Surrogate-model predictions

P4/mmm CuAu(110) on Pm-3m MgAg(110) was studied in surrogate r²SCAN+rVV10, where its work of separation equals 2.51 J/m².
Within surrogate r²SCAN+rVV10, cubic Li₂Se (110)/cubic BaZrO₃ (110) is found to have a work of separation of 1.21 J/m².
Within surrogate r²SCAN+rVV10, cubic YIr₂ (110)/hexagonal BaAg₅ (112̄1) is found to have a work of separation of 2.57 J/m².
Within surrogate r²SCAN+rVV10, hexagonal Be (0001)/trigonal AgScSe₂ (0001) (remark: this method failed a lab check: work of separation) is found to have a work of separation of 1.32 J/m².
Within surrogate r²SCAN+rVV10, P4/mmm FePt(101) on Pmc21 InGaN2(100) [wurtzite (11-20)] (remark: this method failed a lab check: work of separation) is found to have a work of separation of 1.85 J/m².
Within surrogate r²SCAN+rVV10, trigonal BaMg₂As₂ (0001)/cubic C (111) is found to have a work of separation of 1.52 J/m².
cubic TiN (100)/tetragonal Ti₄O₅ (001) was studied in surrogate r²SCAN+rVV10, where its work of separation equals 1.59 J/m².
tetragonal MnPd (110)/cubic YIr₂ (110) was studied in surrogate r²SCAN+rVV10, where its work of separation equals 3.59 J/m².
monoclinic Ta₆S (101̄)/cubic ScB₁₂ (110) was studied in surrogate r²SCAN+rVV10, where its work of separation equals 4.87 J/m².
rock-salt ThSe (100)/emplectite BiCuS₂ (001) was studied in surrogate r²SCAN+rVV10 (remark: this method failed a lab check: work of separation), where its work of separation equals 2.01 J/m².
F-43m InAs(110) on P3221 SiO2(10-11) was studied in surrogate r²SCAN+rVV10, where its work of separation equals 1.12 J/m².
Pm-3m AuZn(100) on Pnma SrNbO3(100) was studied in surrogate r²SCAN+rVV10, where its work of separation equals 1.93 J/m².